We used a machine-learned model to estimate what the named method would give for every value below; these are not calculations or measurements. Some random noise has been added.

The ML-predicted r2SCAN segregation energy (minimum dopant energy over interface sites minus its energy within the semiconductor) for Nb on SiGe(001) with an interstitial N atom at the interface (remark: an idealized interface) is -2.0 eV.
Result for Ru on the W sublattice and an extra Ag atom on the monolayer on neighbouring sites in monolayer WSe₂, ML-predicted HSE06 level, binding energy (separated minus paired, all defects neutral): 1.1 eV.
The ML-predicted r²SCAN+rVV10 prediction for the relaxed work of separation of the Cu(111)/Al₂O₃(0001) (corundum structure) junction incorporating O impurities at 5.1e14 cm⁻² (remark: this method failed a lab check: a work of adhesion's change between two substrates) is 1.2 J m⁻².
If ML-predicted r2SCAN is used for a single vanadium interstitial at an interface site in the ScGe/Si(001) stack (remark: an idealized interface), the resulting interfacial dopant segregation energy is -2.5 eV.
The table lists the ML-predicted r2SCAN interface segregation energy (referenced to the dopant inside the semiconductor, negative if the best interface site attracts it) for the C-on-Ge substitution at the buried interface of ZrSi₂ (C49)-covered Ge(110) (remark: an idealized interface) as -1.77 eV.
Next is Ni on the Te sublattice with F on the Mo sublattice as its nearest neighbour in monolayer MoTe₂, where ML-predicted HSE06 puts the binding energy (cost of moving the two defects far apart, all species neutral) at 2.9 eV.
